# Predictions of a model fitted to DFT (not first-principles results)

## CaNb₂O₆(100) [Pbcn] with a Nb₅N₆(0001) [P6₃/mcm] overlayer
ML-r2SCAN+rVV10 with HSE06 band edges results
remark: this method failed a lab check
hole barrier: 4.50 eV

## InGaZnO₄(11-20) [R3m]/HfS₃(001) [P2₁/m]
ML-r2SCAN+rVV10 results
interface dipole: 0.71 eV

## SrFeNbO₆ (P-31c, #163)
ML-r2SCAN shifted to the HSE06 gap results
refractive index at 589 nm (across c): 2.59

## Zr₅P₂Pt (I4/mcm, #140)
ML-r2SCAN results
interband ε2 (1.25 eV): 32.3

## K₂MgV₂Zn₆O₁₃ (Pbcn, #60)
ML-r2SCAN results
minimum lattice thermal conductivity: 1.07 W/(m K)

## Hg5Ga2S8 (Fddd)
ML-r2SCAN results
birefringence: 0.091

## TlP₂S₆ (P1, #1)
ML-r2SCAN+rVV10 and HSE06 results
reflectance below the gap: 0.173

## Ba3Ta6Si4O26 (P-62m)
ML-r2SCAN results
minimum lattice thermal conductivity: 1.28 W/(m K)